Machine-learning estimates, not calculations

surrogate HSE06 run on cubic BAs (F-43m), Cl on As's site next to interstitial K (remark: shallow levels aren't counted) finished: (-1/+1) charge transition level above the VBM = 1.71 eV
surrogate HSE06 run on cubic InP (F-43m), Si_P–F_i pair (remark: shallow levels aren't counted) finished: (-2/0) charge transition level above the VBM = 0.92 eV
ML-HSE06 run on wurtzite AlN (P63mc), Te_N–W_Al pair (remark: shallow levels aren't counted) finished: (+3/+4) charge transition level above the VBM = 1.11 eV
ML-predicted HSE06 run on fluorite CaF2, v_Ca–Cl_i pair (remark: shallow levels aren't counted) finished: (-3/-2) charge transition level above the VBM = 5.63 eV
estimated HSE06 run on 2H-WSe2 (P63/mmc), Ag_W–H_i pair (remark: shallow levels aren't counted) finished: (-2/-1) charge transition level above the VBM = 1.09 eV
ML-predicted HSE06 run on m-HfO2, Ag_Hf–Mg_Hf pair (remark: shallow levels aren't counted) finished: (-3/-2) charge transition level above the VBM = 1.72 eV
ML-predicted HSE06 run on A-La2O3, C_O–Sr_La pair (remark: shallow levels aren't counted) finished: (-1/0) charge transition level above the VBM = 3.22 eV
ML-HSE06 run on ordered Hf0.5Zr0.5O2 (Pc), Be_Zr–Ta_Hf pair, ordered arrangement of the alloy atoms (remark: shallow levels aren't counted) finished: (-2/-1) charge transition level above the VBM = 5.05 eV
surrogate HSE06 run on zinc-blende Si0.5Ge0.5, P_Ge–S_Ge pair, ordered arrangement of the alloy atoms (remark: shallow levels aren't counted) finished: (0/+1) charge transition level above the VBM = 1.04 eV
estimated HSE06 run on zinc-blende GaP, In_Ga–Sr_Ga pair (remark: shallow levels aren't counted) finished: (-1/0) charge transition level above the VBM = 0.29 eV
ML-HSE06 run on C-type Sc2O3, Cl_i–Cr_i pair (remark: shallow levels aren't counted) finished: (-2/-1) charge transition level above the VBM = 5.6 eV
ML-estimated HSE06 run on h-BN (P63/mmc), Ge_B–v_N pair (remark: shallow levels aren't counted) finished: (-1/0) charge transition level above the VBM = 4.26 eV
surrogate HSE06 run on 4H-SiC (P63mc), Be_C–F_i pair (remark: shallow levels aren't counted) finished: (-3/-1) charge transition level above the VBM = 2.68 eV
ML-estimated HSE06 run on sinoite (Si2N2O), In_Si–Na_Si pair (remark: shallow levels aren't counted) finished: (0/+1) charge transition level above the VBM = 0.65 eV
ML-HSE06 run on rutile SnO2 (P42/mnm), Ag_Sn–C_Sn pair (remark: shallow levels aren't counted) finished: (-2/-1) charge transition level above the VBM = 1.69 eV
ML-estimated HSE06 run on baddeleyite (ZrO2), Ca_Zr–Lu_Zr pair (remark: shallow levels aren't counted) finished: (-1/0) charge transition level above the VBM = 0.86 eV
ML-HSE06 run on bixbyite In2O3 (Ia-3), B_In–N_O pair (remark: shallow levels aren't counted) finished: (+1/+2) charge transition level above the VBM = 2.04 eV
estimated HSE06 run on alpha-quartz GeO2, Cl_O–Mg_Ge pair (remark: shallow levels aren't counted) finished: (0/+1) charge transition level above the VBM = 2.03 eV
ML-HSE06 run on zinc-blende GaAs (F-43m), Re_Ga–v_As pair (remark: shallow levels aren't counted) finished: (-2/-1) charge transition level above the VBM = 1.28 eV
surrogate HSE06 run on α-quartz SiO2, As_Si–Li_i pair (remark: shallow levels aren't counted) finished: (0/+1) charge transition level above the VBM = 2.85 eV
ML-predicted HSE06 run on anatase (TiO2), v_Ti–Cl_i pair (remark: shallow levels aren't counted) finished: (-3/+1) charge transition level above the VBM = 1.8 eV
ML-estimated HSE06 run on alpha-Al2O3 (R-3c), Be_Al–Mg_Al pair (remark: shallow levels aren't counted) finished: (0/+1) charge transition level above the VBM = 0.69 eV
ML-predicted HSE06 run on cubic Y2O3 (Ia-3), Mo on Y's site next to interstitial Li (remark: shallow levels aren't counted) finished: (-1/0) charge transition level above the VBM = 5.03 eV
estimated HSE06 run on ceria (CeO2) (Fm-3m), Ca_Ce–Sn_Ce pair (remark: shallow levels aren't counted) finished: (0/+1) charge transition level above the VBM = 0.74 eV